Output of a DFT surrogate for real and hypothetical materials (not first-principles results)

a Fe₉Ni₇(111) slab [Pm-3m] was studied in ML-RPBE, where its RPBE ΔE_ads(*S) equals -2.00 eV.